monoclinic potassium barium neptunium sulfide K3Ba2NpS6 (space group C2/m) by ML-DFT (r2SCAN) => electronic dielectric permittivity ε_el (r2SCAN meta-GGA) 4.47
triclinic rubidium nickel fluoride RbNiF3 (space group P1) by ML-hybrid DFT (HSE06) => high-frequency dielectric constant 2.28
tetragonal cadmium calcium zinc fluoride CdCaZn2F8 (space group I-4) by ML-DFT (r2SCAN) => high-frequency dielectric constant 2.41
trigonal Mg7MnO6(AsO4)2 (space group P3) by ML-r2SCAN+U and HSE06 => high-frequency dielectric constant 3.09